Formula, Space group, Theory, Predicted band gap [eV]
Co5MnPt4, No. 63, ML-r²SCAN+rVV10, 0.00